1. H35 N3 O2 Se34 in #1: ML-r²SCAN+rVV10 effective hole mass 7.0 m0